TaMn₃Ni₁₂C₂O₂₄ (No. 2) | ML-HSE | estimated electronic band gap: 2.25 eV
CrO₃ (No. 167) | ML-G0W0@HSE06 with spin-orbit coupling | estimated electronic band gap: 1.65 eV
Sr2Y4TaAl3O15 (Pc) | ML-DD-RSH-CAM with spin-orbit coupling | estimated electronic band gap: 6.89 eV
Ba₂ScCr₃Co₄NiO₂₀ (No. 2) | ML-HSE | estimated electronic band gap: 2.07 eV
V₂Ge₃WO₁₂ (No. 109) | ML-GW (G0W0@r2SCAN) | estimated electronic band gap: 1.68 eV
MgHgO₂ (No. 74) | ML-HSE | estimated electronic band gap: 2.49 eV
Sr₂NbVO₆ (No. 87) | ML-HSE | estimated electronic band gap: 2.00 eV
HfMgSc4C2 (R3m) | ML-HSE | estimated electronic band gap: 0.00 eV
SrCr₄Br₆ (No. 2) | ML-HSE | estimated electronic band gap: 2.17 eV
TlNiTc₂O₈ (No. 12) | ML-HSE | estimated electronic band gap: 0.00 eV
SrBaSn₄ (No. 6) | ML-HSE | estimated electronic band gap: 0.00 eV
RbMoF₆ (No. 71) | ML-HSE | estimated electronic band gap: 2.19 eV
RhPdGe (F-43m) | ML-HSE | estimated electronic band gap: 0.00 eV
CsTaBr₃Cl₃ (No. 160) | ML-HSE | estimated electronic band gap: 3.10 eV
Li₂(NH₃)₂Te (No. 12) | ML-G0W0 with spin-orbit coupling | estimated electronic band gap: 4.05 eV
Zn₃O₂S (No. 156) | ML-HSE | estimated electronic band gap: 2.10 eV
BaSr(O2)2 (C2/m) | ML-GW (G0W0@r2SCAN) | estimated electronic band gap: 5.51 eV
AlWO₃ (No. 148) | ML-HSE | estimated electronic band gap: 2.46 eV
Mg₃Cd₃In₂Ga₂P₈ (No. 15) | ML-HSE | estimated electronic band gap: 1.44 eV
La₂PtSc₂ (No. 122) | ML-HSE | estimated electronic band gap: 0.00 eV
In₂RhCl (No. 38) | an ML model of an optimally tuned hybrid with spin-orbit coupling | estimated electronic band gap: 0.36 eV
Na₂Cr₃Hf₄Si₃O₂₄ (No. 5) | ML-HSE | estimated electronic band gap: 2.87 eV
Bi₂ZnS₄ (No. 79) | ML-HSE | estimated electronic band gap: 1.79 eV
K₂Pd₂US₄ (No. 2) | ML-HSE | estimated electronic band gap: 0.93 eV